| Compound | Space group | Theory | θ_D [K] |
|---|---|---|---|
| Ti3Al | Pmmn | ML-r2SCAN | 513 |
| monoclinic CaMgGa12SnPd | No. 12 | ML-r2SCAN | 215 |
| triclinic SrAg2ZrMo2O8 | No. 2 | ML-r²SCAN+U | 451 |
| Pr2Ir3Au | R-3m | ML-r2SCAN | 247 |
| tetragonal LaIn4Pd5 | No. 123 | ML-r2SCAN | 209 |
| cubic Tl2SeCl6 | No. 225 | ML-r²SCAN+rVV10 | 167 |
| hexagonal Hf3Ti2Mg3 | No. 193 | ML-r2SCAN | 299 |
| Y5Au4Sc | P4/mmm | ML-r2SCAN | 224 |